{"compound": "Y2O2(CO3) (yttrium oxycarbonate)", "space_group": "Cmcm, no. 63", "method": "ML-HSE", "predicted direct band gap with SOC [eV]": 6.18}
{"compound": "Pt2SeS6", "space_group": "P-31m", "method": "ML-HSE", "predicted direct band gap with SOC [eV]": 1.36}
{"compound": "Y2SeS2", "space_group": "Ibca, no. 73", "method": "ML-HSE", "predicted direct band gap with SOC [eV]": 2.96}
{"compound": "K3Rb6PO4", "space_group": "P-1, no. 2", "method": "ML-HSE", "predicted direct band gap with SOC [eV]": 0.90}
{"compound": "BaAgTmSe3", "space_group": "Pmn2_1, no. 31", "method": "ML-r²SCAN+rVV10", "remark": "4f levels left out", "predicted direct band gap with SOC [eV]": 1.47}
{"compound": "NaCeBrCl4", "space_group": "P1, no. 1", "method": "ML-HSE", "predicted direct band gap with SOC [eV]": 2.19}
{"compound": "MnTa2(Tl2O7)3", "space_group": "P21/c", "method": "ML-HSE", "predicted direct band gap with SOC [eV]": 1.94}
{"compound": "wolframite-type gallium niobate", "method": "ML-r²SCAN", "predicted direct band gap with SOC [eV]": 3.66}
{"compound": "Cd4MgTe5", "space_group": "I-4, no. 82", "method": "ML-HSE", "predicted direct band gap with SOC [eV]": 1.61}
{"compound": "Sr3ZnPtO6", "space_group": "R-3c, no. 167", "method": "ML-r²SCAN", "predicted direct band gap with SOC [eV]": 3.14}
{"compound": "Ga4SbAs2P", "space_group": "Pmn2_1, no. 31", "method": "ML-r²SCAN", "predicted direct band gap with SOC [eV]": 0.81}
{"compound": "Ac2ScAlS2O12", "space_group": "P-1", "method": "ML-r²SCAN", "predicted direct band gap with SOC [eV]": 5.36}
{"compound": "Cu2BiAlSe4", "space_group": "P2_1, no. 4", "method": "ML-GW (G0W0@r²SCAN)", "predicted direct band gap with SOC [eV]": 0.93}
{"compound": "Mg8I2BrN4Cl", "space_group": "Cm, no. 8", "method": "ML-r²SCAN+rVV10", "predicted direct band gap with SOC [eV]": 2.72}
{"compound": "C6H5ClIN", "space_group": "P212121", "method": "ML-r²SCAN+rVV10", "predicted direct band gap with SOC [eV]": 3.33}
{"compound": "Pb12P9O20F29", "space_group": "I4/m, no. 87", "method": "ML-HSE", "predicted direct band gap with SOC [eV]": 5.15}